| formula | symmetry | system | theory | remark | result |
|---|---|---|---|---|---|
| TeSn | Cmcm | (112) surface | ML-r2SCAN | - | surface energy per unit area 0.18 J m-2 |
| Ag3TiCl6 | P-31c, no. 163 | - | ML-r2SCAN | - | heat of formation -1.14 eV/atom |
| NiWMgZn | F-43m | Mg and Ni on each other's sites, charge: 0 | ML-r2SCAN | - | defect formation energy E_form of a closely spaced antisite pair 0.97 eV |
| K4UTa3O12 | Im-3m | (211) surface | ML-r²SCAN+U | - | ionization energy 4.49 eV |
| CsGd(SeO3)2 | Pa-3, no. 205 | (111) face | ML-r2SCAN | - | surface energy per unit area 0.47 J m-2 |
| Li2NiO2 | P-3m1, no. 164 | - | ML-r²SCAN+U and HSE06 | - | electronic part of the relative permittivity (ε_el) 3.50 |
| Sb2TeSe2(0001) (R3m) deposited on Cu3Al(100) (Pmmn) | - | - | ML-r²SCAN+rVV10 | this method failed a lab check | work of separation 0.80 J m-2 |
| YAl2Fe8Ge2Ru | I-4m2, no. 119 | - | ML-r2SCAN | - | modulus of rigidity (G) 60 GPa |